Surrogate-model predictions

{"formula": "beta-SiC", "case": "S at a C site next to S on the C site", "xc": "surrogate HSE06", "binding energy for S_C(+2) + S_C(+2) + 2 e⁻ → S_C–S_C(+2) [eV]": -0.88}
{"formula": "cubic diamond (C)", "case": "one P atom in place of a host C atom immediately neighbouring Au substituting for C", "xc": "estimated HSE06", "remark": "shallow levels aren't counted", "transition level for 0/-1 relative to the VBM [eV]": 2.94}